crystal	theory	remark	formation energy [eV atom⁻¹]
glassy Ge24Si49Te27	ML-r²SCAN+rVV10	a learned potential made the glass	0.14